According to ML-HSE06, the tantalum tungsten molybdenum boride TaW2MoB4 (#25) has a predicted band gap of 0.00 eV.

At the ML-HSE06 level, Ba6Na4Ag2Te3O18 (#4) shows a predicted band gap of 3.17 eV.

According to ML-HSE06, YbBi2O6 (Pnma) has a predicted band gap of 0.00 eV.

According to ML-HSE06, the gallium tin tantalum oxide GaSnTaO6 (#2) has a predicted band gap of 4.41 eV.

According to ML-HSE06, Ca3PtI2 (Immm) has a predicted band gap of 0.07 eV.

At the ML-HSE06 level, the holmium uranium oxide HoUO4 (#141) (remark: 4f levels left out) shows a predicted band gap of 2.29 eV.

According to ML-HSE06, the nickel cobalt silicide Ni12Co2Si7 (#174) has a predicted band gap of 0.00 eV.

According to ML-HSE06, LiB12CP (#46) has a predicted band gap of 3.12 eV.